Neural-network predictions for real and hypothetical materials (not first-principles results):

[ML-r2SCAN+U shifted to the HSE06 gap] K6NiCl8 (space group Fm-3m): photon energy hν at the 10 per micron onset of direct absorption = 5.75 eV
[ML-r2SCAN shifted to the HSE06 gap] Sr7Li6Sc2Ti4S21 (space group R3m): photon energy hν at the 10 per micron onset of direct absorption = 2.62 eV
[ML-r2SCAN shifted to the HSE06 gap with spin–orbit coupling] Na2Pb3ThO6 (space group P3): photon energy hν at the 10 per micron onset of direct absorption = 3.57 eV
[ML-r2SCAN shifted to the HSE06 gap] KAlSi3O8 (space group P3m1): photon energy hν at the 10 per micron onset of direct absorption = 8.90 eV
[ML-r2SCAN shifted to the HSE06 gap] Ca3Hf2SiN6 (space group C2/m): photon energy hν at the 10 per micron onset of direct absorption = 3.21 eV
[ML-r2SCAN+rVV10 shifted to the HSE06 gap] C6H7Sr3Te (space group C2/c): photon energy hν at the 10 per micron onset of direct absorption = 3.51 eV
[ML-r2SCAN+rVV10 shifted to the HSE06 gap] Gd(NO3)(OH)2 (space group P21): photon energy hν at the 10 per micron onset of direct absorption = 6.06 eV
[ML-r2SCAN+rVV10 shifted to the HSE06 gap] Li2ZrCl6 (space group P-31m): photon energy hν at the 10 per micron onset of direct absorption = 5.02 eV
[ML-r2SCAN+rVV10 shifted to the HSE06 gap] HoTa3O6 (space group P6_322): photon energy hν at the 10 per micron onset of direct absorption = 2.69 eV
[ML-r2SCAN shifted to the HSE06 gap] NaLiTcO3 (space group C2/m): photon energy hν at the 10 per micron onset of direct absorption = 3.44 eV
[ML-r2SCAN shifted to the HSE06 gap] NaSb3O4Br2 (space group Amm2): photon energy hν at the 10 per micron onset of direct absorption = 3.93 eV
[ML-r2SCAN shifted to the HSE06 gap] Gd3ScO6 (space group Cmc21): photon energy hν at the 10 per micron onset of direct absorption = 5.93 eV
[ML-r2SCAN shifted to the HSE06 gap] LiZn2GaS4 (space group I-42m): photon energy hν at the 10 per micron onset of direct absorption = 4.58 eV
[ML-r2SCAN+rVV10 shifted to the HSE06 gap] NaReO2F4 (space group C2): photon energy hν at the 10 per micron onset of direct absorption = 5.67 eV
[ML-r2SCAN+rVV10 shifted to the HSE06 gap] C4H12Br4FeN (space group Pma2): photon energy hν at the 10 per micron onset of direct absorption = 3.54 eV
[ML-r2SCAN shifted to the HSE06 gap] Cs2YAgF6 (space group Fm-3m): photon energy hν at the 10 per micron onset of direct absorption = 7.91 eV